tetragonal AlZn2AgTe4 (#111), (110) surface / ML-r²SCAN+rVV10 / γ_surf 0.42 J m-2
interface of InAs with In0.625Al0.375As0.4375P0.5625 on a (001) InP substrate / ML-HSE06 + SOC (remark: this method failed a lab check) / conduction band lineup (In0.625Al0.375As0.4375P0.5625 measured from InAs) 0.77 eV